Read every value below as a machine-learned estimate of what the stated method would give, not as a calculation or measurement. Some random noise has been added.

In this work, the relaxed adhesion energy (work per area to split the interface, minimized over which surface keeps the impurity) for the Pd(001)/MoC(101̄0) (tungsten carbide type) boundary decorated with 9.5e14 O atoms per square centimetre (remark: this method has passed no lab check, and failed one on pairs that react) at the estimated r²SCAN+rVV10 level is about 1.6 J/m².
For a film of Ag(111) on HfO₂(111) (baddeleyite structure) with 1.0e15 atoms/cm² of Cl at the interface (remark: this method failed a lab check: a work of adhesion's change between two substrates), the work of adhesion (energy per area to part the interface into relaxed surfaces, leaving the impurity where the energy is lower) at the estimated r²SCAN+rVV10 level of theory is 0.7 J/m².
Entry for the Tl(0001)/TiC(001) (rock salt type) junction incorporating 0.50 ML of B (remark: this method has passed no lab check, and failed one on pairs that react): estimated r²SCAN+rVV10 impurity-modified work of separation = 1.2 J/m².
When Ni(001) in contact with TiN(001) (rock salt type) across an interface containing Cl at 0.38 monolayer coverage (remark: this method has passed no lab check, and failed one on pairs that react) is treated with estimated r²SCAN+rVV10, the relaxed adhesion energy (work per area to split the interface, minimized over which surface keeps the impurity) is 1.02 J/m².
We report the estimated r²SCAN+rVV10 relaxed work of adhesion for TiN(001)/TiSi₂(001) (C49 structure) with a sheet density of 5.3e14 H atoms per cm² between film and substrate (remark: this method has passed no lab check, and failed one on pairs that react) as 0.90 J/m².
